Values estimated by a neural network for materials that may not exist (not first-principles results).

* Co₂VB₄ [Immm]: ML-r2SCAN interband ε2 (5 eV) 9.5
* GaRhSc [Pnma]: ML-r2SCAN interband ε2 (5 eV) 7.69
* Ga₄FeNi₃Y₂ [P-4m2]: ML-r2SCAN interband ε2 (5 eV) 6.93
* Bi₄RhFeBa₂ [P3]: ML-r2SCAN+rVV10 interband ε2 (5 eV) 7.23